| crystal | symmetry | functional | result |
|---|---|---|---|
| TaTi5 | Cmmm | ML-r2SCAN | ω_p 3.60 eV |
| monoclinic Pd₃Ag₂Au₃ | P2₁ | ML-r2SCAN | ω_p 5.31 eV |
| cubic ScC | Fm3̄m | ML-r2SCAN | ω_p 6.54 eV |
| orthorhombic LuZn₁₇Cr₃Ni₆ | Immm | ML-r2SCAN | ω_p 2.65 eV |
| tetragonal V₃₆AgSn₉W₂ | I4̄2m | ML-r2SCAN | ω_p 1.52 eV |
| tetragonal Y₂Pt₃RhSn₄ | P4̄m2 | ML-r2SCAN | ω_p 4.30 eV |
| tetragonal Y₂ScMg₃ | P4/mmm | ML-r2SCAN | ω_p 3.30 eV |
| LaAg9Zn3 | C2/m | ML-r2SCAN | ω_p 4.81 eV |
| rhombohedral Fe₆RhPt₅ | R3m | ML-r2SCAN | ω_p 5.15 eV |
| Pd2GaAl4 | R-3m | ML-r2SCAN | ω_p 6.95 eV |
| CaPt2GaPd | P4/nmm | ML-r2SCAN | ω_p 3.96 eV |
| trigonal ordered Ga₀.₂Al₀.₈ | P3̄m1 | ML-r2SCAN | ω_p 9.91 eV |
| monoclinic BaVP₃ | P2₁/m | ML-r2SCAN | ω_p 1.81 eV |
| orthorhombic Ni₂LaGe | Cmcm | ML-r2SCAN | ω_p 3.66 eV |
| Sr2CuSbAs | Cmc21 | ML-r2SCAN+rVV10 | ω_p 2.44 eV |
| Ti6RhPt2 | P-62m | ML-r2SCAN | ω_p 2.72 eV |
| LaHfCu2Ga2 | P-6m2 | ML-r2SCAN | ω_p 3.29 eV |
| monoclinic Ca₃Au₂Ga₄ | C2/m | ML-r2SCAN | ω_p 3.96 eV |
| trigonal HfPb₃As₂P₂ | P3m1 | ML-r2SCAN | ω_p 2.93 eV |
| rhombohedral Sc₄S₃ | R3̄m | ML-r2SCAN | Drude plasma frequency calculated with r2SCAN 2.53 eV |
| hexagonal LuFe₄Sb | P6/mmm | ML-r2SCAN | ω_p 3.40 eV |
| monoclinic MgPd₂Pt₄ | C2/m | ML-r2SCAN | ω_p 3.65 eV |
| tetragonal Hf₂Nb₂Pd | I4/mmm | ML-r2SCAN | ω_p 4.87 eV |
| cubic LiV₃Zn₃Ga₄AgRu₃ | F4̄3m | ML-r2SCAN | ω_p 2.24 eV |
| Pd2AgSi4 | R-3m | ML-r2SCAN | ω_p 5.93 eV |
| tetragonal TaCo₈ | I4/mmm | ML-r2SCAN | ω_p 4.19 eV |
| monoclinic V₃Co₂Si₄Ge | P2/c | ML-r2SCAN | Drude plasma frequency calculated with r2SCAN 1.88 eV |
| orthorhombic LaAgZn₂Al | Imm2 | ML-r2SCAN | ω_p 5.04 eV |
| Sb2N4InSi3 | P-4m2 | ML-r2SCAN | ω_p 4.26 eV |
| hexagonal CaFeGa₃ | P6₃22 | ML-r2SCAN | ω_p 2.07 eV |
| triclinic Sc₈ZnB₁₄Pt₂Au₇ | P1̄ | ML-r2SCAN | ω_p 2.55 eV |
| tetragonal La₂VZn₅Cu₅Te₄ | I4̄2m | ML-r2SCAN | ω_p 1.69 eV |